Formula  Symmetry  Method  44 component of the elastic stiffness tensor in Voigt notation [GPa]
orthorhombic Ba3SbGaSn2  Imm2  ML-r2SCAN  15.9
Ga3Cu8Ru  Cmc21  ML-r2SCAN  55.6
monoclinic YbTh2Co4Si5Ru  C2  ML-r2SCAN  94.3
tetragonal Nb2NiCu  P4/mmm  ML-r2SCAN  98.1
SmAgUO5  P4/nmm  ML-r2SCAN+U  33.1
Na7Co2O6  Cc  ML-r2SCAN+U  23.6
AsSC  C2  ML-r2SCAN+rVV10  9.8
ZnCoTe3O8  C2  ML-r2SCAN+U  25.9
Zr2NiCo  P4/mmm  ML-r2SCAN  43.7
monoclinic Na7Hf2S6  Cc  ML-r2SCAN+U  14.7
tetragonal Sr2PdSn8  P4/mmm  ML-r2SCAN  23.4
Sn2CrSi2  P4/mbm  ML-r2SCAN  42.5